KHC8Cl4O2 [P21] by ML-r²SCAN+rVV10 -> hole effective mass m_p* 6.3 m0